Values estimated by a neural network for known or invented materials (not calculations)

amorphous Ti0.65Si0.35O1.021N0.653 by an ML model of a learned potential => specific mass 3.83 g/cm3
amorphous Si66Al18Ta16 oxynitride with 27% N by an ML model of a learned potential => specific mass 3.53 g/cm3
amorphous Ge25Si20S55 by an ML model of a learned potential => specific mass 2.41 g/cm3
amorphous Si70La21Al9 oxide by an ML model of a learned potential => specific mass 3.15 g/cm3
amorphous Ga28Si22S48Se2 by an ML model of a learned potential => specific mass 2.87 g/cm3
amorphous S36Sb5Ga59 by an ML model of a learned potential => specific mass 4.16 g/cm3
amorphous Si15Se57S28 by an ML model of a learned potential => specific mass 3.05 g/cm3
amorphous Si76Mg24 oxide by an ML model of a learned potential => specific mass 2.33 g/cm3
amorphous Si81Pr19 oxynitride with 22% N by an ML model of a learned potential => specific mass 3.30 g/cm3
amorphous 71.8SiO2-26.3Al2O3-1.9Sc2O3 (mol%) by an ML model of a learned potential => specific mass 2.44 g/cm3
amorphous Ga8Sb4Te56Se32 by an ML model of a learned potential => specific mass 5.33 g/cm3
amorphous Ge17Ga5As46Te32 by an ML model of a learned potential => specific mass 5.04 g/cm3
amorphous Ge15Ga18Si58S9 by an ML model of a learned potential => specific mass 3.96 g/cm3
amorphous Ge30Ga16Te54 by an ML model of a learned potential => specific mass 5.26 g/cm3
amorphous As26Sb22Si8S44 by an ML model of a learned potential => specific mass 3.66 g/cm3
amorphous Sb16Ga12S72 by an ML model of a learned potential => specific mass 3.29 g/cm3